ML estimates (not first-principles results)

tetragonal Sr2Ge3O8 [I4mm, no. 107] by ML-HSE => ε_s 12.2
KCl [P63mc] by ML-r²SCAN => ε_s 4.58